Estimated by a model fitted to DFT

Within ML-estimated r2SCAN+rVV10, FeAl6(100) [Cmcm] with an Ir(110) [Fm-3m] overlayer is found to have a work of interfacial separation of 5.45 J/m^2. Rh(111) on Nb2C(0001) (anti-CdI2 structure) was studied in ML-estimated r2SCAN+rVV10 (remark: this method has passed no lab check, and failed one on pairs that react), where its work of separation (WoS) equals 6.01 J/m^2. Within ML-estimated r2SCAN+rVV10, CaSnO3(010) [Pnma] with a HfIr3(110) [Pm-3m] overlayer (remark: this method failed a lab check: work of separation) is found to have a work of interfacial separation of 3.12 J/m^2. Within ML-estimated r2SCAN+rVV10, NbGe2(10-10) [P6222] with a LaCd(110) [Pm-3m] overlayer is found to have a work of interfacial separation of 2.58 J/m^2.